Surrogate-model predictions

compound; functional; remark; result
ThGe(100) with a SrGa₄(103) overlayer; estimated r²SCAN+rVV10; -; work of separation per unit area 1.5 J m⁻²
AlAsO₄(101̄2) with a MgTi₂O₅(001) overlayer; estimated r²SCAN+rVV10; -; work of separation per unit area 1.46 J m⁻²
TmIn₃(111) with a Ti(0001) overlayer; estimated r²SCAN+rVV10; -; work of separation per unit area 2.93 J m⁻²
Li(100) with a RuAl(110) overlayer; estimated r²SCAN+rVV10; -; work of separation per unit area 2.19 J m⁻²
Mo(110) on KMgF3(110) (cubic perovskite structure); estimated r²SCAN+rVV10; this method failed a lab check: a work of adhesion's change between two substrates; interface separation energy 0.73 J m⁻²
Ag₂ZnSiS₄(010) with a CaTa₄O₁₁(101̄2) overlayer; estimated r²SCAN+rVV10; -; work of separation per unit area 0.89 J m⁻²
MgBr₂(0001) with a Hf(101̄1) overlayer; estimated r²SCAN+rVV10; this method failed a lab check: work of separation; work of separation per unit area 0.37 J m⁻²
CeO₂(110) with a Hf₅Si₃(101̄0) overlayer; estimated r²SCAN+rVV10; this method failed a lab check: work of separation; work of separation per unit area 3.54 J m⁻²
Al(111) bonded to Pd-terminated PdCoO₂(0001); estimated r²SCAN+rVV10; this method has passed no lab check, and failed one on pairs that react; interface separation energy 5.27 J m⁻²
NbGa₃(001) with a HfC(100) overlayer; estimated r²SCAN+rVV10; -; work of separation per unit area 2.43 J m⁻²
YNi₂(111) with a VH₂(111) overlayer; estimated r²SCAN+rVV10; -; work of separation per unit area 2.66 J m⁻²
Fd-3m HfMo2(100) on Pm-3m Ni3Si(100); estimated r²SCAN+rVV10; -; work of separation per unit area 5.09 J m⁻²